ML-r2SCAN+rVV10 gives monolayer WSSe (S side down) on Pd(100) an unrelaxed work of adhesion of 1.50 J m⁻².
ML-r2SCAN+rVV10 predicts that the Rh (111)–1L InSe interface has an unrelaxed work of adhesion of 1.19 J m⁻².
ML-r2SCAN+rVV10 gives the Ir (100)–1L ZrSe3 interface an unrelaxed work of adhesion of 2.51 J m⁻².
ML-r2SCAN+rVV10 predicts that the CuZn (110)–1L PtSe2 interface has an unrelaxed work of adhesion of 0.92 J m⁻².
ML-r2SCAN+rVV10 gives monolayer MoSe2 on Mo(111) an unrelaxed work of adhesion of 1.67 J m⁻².
ML-r2SCAN+rVV10 predicts that the Ag (100)–1L ZrS3 interface has an unrelaxed work of adhesion of 0.77 J m⁻².
ML-r2SCAN+rVV10 predicts that the VS2–1L α-In2Se3 (tetrahedral In down) interface has an unrelaxed work of adhesion of 0.25 J m⁻².
ML-r2SCAN+rVV10 gives the RuAl (110)–1L SnS2 interface an unrelaxed work of adhesion of 5.86 J m⁻².
ML-r2SCAN+rVV10 gives the Hf (0001)–1L PdSe2 interface an unrelaxed work of adhesion of 5.46 J m⁻².
ML-r2SCAN+rVV10 gives monolayer Sb2Te3 on Mg(0001) an unrelaxed work of adhesion of 0.75 J m⁻².
ML-r2SCAN+rVV10 gives monolayer MoSSe (Se side down) on Ta2Se an unrelaxed work of adhesion of 0.34 J m⁻².
ML-r2SCAN+rVV10 gives the Ru (10-11)–1L HfSe2 interface an unrelaxed work of adhesion of 1.45 J m⁻².
ML-r2SCAN+rVV10 predicts that monolayer ZrNCl on As(0001) has an unrelaxed work of adhesion of 0.22 J m⁻².
ML-r2SCAN+rVV10 predicts that the TiN (110)–1L HfSe2 interface has an unrelaxed work of adhesion of 1.35 J m⁻².
ML-r2SCAN+rVV10 gives monolayer MoSe2 on In(001) an unrelaxed work of adhesion of 0.41 J m⁻².
ML-r2SCAN+rVV10 predicts that the NiSi2 (110)–1L GaS interface has an unrelaxed work of adhesion of 0.31 J m⁻².
ML-r2SCAN+rVV10 predicts that the AuAl2 (111)–1L PtSe2 interface has an unrelaxed work of adhesion of 0.91 J m⁻².
ML-r2SCAN+rVV10 predicts that the Sn (101)–1L MoTe2 interface has an unrelaxed work of adhesion of 0.40 J m⁻².
ML-r2SCAN+rVV10 predicts that the Pb (110)–1L BiOCl interface has an unrelaxed work of adhesion of 0.28 J m⁻².
ML-r2SCAN+rVV10 gives the Sb (01-12)–1L SnS interface an unrelaxed work of adhesion of 0.43 J m⁻².
ML-r2SCAN+rVV10 gives monolayer WSe2 on NiTe2 an unrelaxed work of adhesion of 0.30 J m⁻².
ML-r2SCAN+rVV10 predicts that the ZrC (100)–1L GaTe interface has an unrelaxed work of adhesion of 0.44 J m⁻².
ML-r2SCAN+rVV10 gives the Sn (101)–1L ZrS3 interface an unrelaxed work of adhesion of 0.34 J m⁻².
ML-r2SCAN+rVV10 gives monolayer HfS2 on As(01-12) an unrelaxed work of adhesion of 0.34 J m⁻².
ML-r2SCAN+rVV10 predicts that the VN (100)–1L SnS interface has an unrelaxed work of adhesion of 0.66 J m⁻².
ML-r2SCAN+rVV10 gives the NiSi2 (111)–1L SnSe2 interface an unrelaxed work of adhesion of 0.91 J m⁻².
ML-r2SCAN+rVV10 gives the Pt3Sn (111)–1L PtTe2 interface an unrelaxed work of adhesion of 1.41 J m⁻².
ML-r2SCAN+rVV10 gives the ZrSiSe–1L GaS interface an unrelaxed work of adhesion of 0.25 J m⁻².
ML-r2SCAN+rVV10 gives the Ag (110)–1L WS2 interface an unrelaxed work of adhesion of 0.70 J m⁻².
ML-r2SCAN+rVV10 gives monolayer MoSSe (Se side down) on WSi2(110) an unrelaxed work of adhesion of 0.83 J m⁻².
ML-r2SCAN+rVV10 predicts that the RhTe2–1L h-BN interface has an unrelaxed work of adhesion of 0.25 J m⁻².
ML-r2SCAN+rVV10 gives monolayer ZrSe2 on In(101) an unrelaxed work of adhesion of 0.55 J m⁻².